Machine-learning estimates, not calculations

[estimated r²SCAN+rVV10] Pnma Ru2Si(100) on P21/m Ir4Si5(100): work of separation = 4.2 J/m²
[estimated r²SCAN+rVV10] AuZn(100) grown on Mg3Sb2(0001) (remark: this method failed a lab check: work of separation): work of separation = 1.5 J/m²
[estimated r²SCAN+rVV10] BaBiO3(10-1) grown on LaYO3(001): work of separation = 2.1 J/m²
[estimated r²SCAN+rVV10] ScSi(010) grown on TbHg(100): work of separation = 2.2 J/m²
[estimated r²SCAN+rVV10] Pmc21 AlGaN2(010) [wurtzite (10-10)] on R-3c TeO3(10-11): work of separation = 2.4 J/m²
[estimated r²SCAN+rVV10] Ti(0001) deposited on ZrSiO4(101) (remark: this method failed a lab check: a work of adhesion's change between two substrates): work of separation = 2.5 J/m²
[estimated r²SCAN+rVV10] PdGe(011) grown on Cd(0001): work of separation = 1.4 J/m²
[estimated r²SCAN+rVV10] cubic ZnS(111)A grown on Mg2Si(111): work of separation = 1.1 J/m²
[estimated r²SCAN+rVV10] F-43m CdSe(110) on P-3m1 Er2O2Se(01-11): work of separation = 0.4 J/m²
[estimated r²SCAN+rVV10] PtSi(100) grown on YSb(100): work of separation = 1.5 J/m²
[estimated r²SCAN+rVV10] TiGa3(001) grown on GeSe(001) (remark: this method failed a lab check: work of separation): work of separation = 1.3 J/m²
[estimated r²SCAN+rVV10] BaAg2(121) grown on ZrSi2(001): work of separation = 1.5 J/m²
[estimated r²SCAN+rVV10] Tm(0001) grown on CsS(011) (remark: this method failed a lab check: work of separation): work of separation = 1.3 J/m²
[estimated r²SCAN+rVV10] C2/c Li3TaO4(001) on P4/nmm LaOF(100): work of separation = 1.4 J/m²
[estimated r²SCAN+rVV10] Ga(010) deposited on TiN(110) (remark: this method has passed no lab check, and failed one on pairs that react): work of separation = 2.3 J/m²
[estimated r²SCAN+rVV10] Mo3Al2C(110) grown on V(110): work of separation = 4.4 J/m²
[estimated r²SCAN+rVV10] Fm-3m Fe3Al(110) on Pca21 PtGeSe(010) (remark: this method failed a lab check: work of separation): work of separation = 2.1 J/m²
[estimated r²SCAN+rVV10] NiGe(101) grown on NiTe2(0001): work of separation = 1.5 J/m²
[estimated r²SCAN+rVV10] Im-3m W(111) on Fm-3m AgCl(110) (remark: this method failed a lab check: work of separation): work of separation = 2.2 J/m²
[estimated r²SCAN+rVV10] LaPd3(111) grown on InF3(0001) (remark: this method failed a lab check: work of separation): work of separation = 1.8 J/m²
[estimated r²SCAN+rVV10] MgAg(100) grown on InTe(100): work of separation = 1.2 J/m²
[estimated r²SCAN+rVV10] In(101) deposited on ZrSiO4(100) (remark: this method failed a lab check: a work of adhesion's change between two substrates): work of separation = 0.6 J/m²
[estimated r²SCAN+rVV10] ThCu2P2(0001) grown on TiS3(001): work of separation = 0.8 J/m²
[estimated r²SCAN+rVV10] Mo2GaC(0001) grown on NbRh3(110): work of separation = 5.1 J/m²